Estimates for ideal, clean interfaces

interface between Mo(110) and WO3(−101) by estimated r²SCAN+rVV10 (remark: this method failed a lab check: a work of adhesion's change between two substrates) -> work of separation 1.4 J/m²
P21/m HfTe3(001) on P-62m Pd2Ge(10-10) by estimated r²SCAN+rVV10 -> work of separation 1.1 J/m²
orthorhombic Sb2S3(100) deposited on cubic AgCl(100) by estimated r²SCAN+rVV10 -> work of separation 0.4 J/m²
interface between Mo(110) and diamond-structured C(110) by estimated r²SCAN+rVV10 (remark: this method failed its lab check) -> work of separation 5.6 J/m²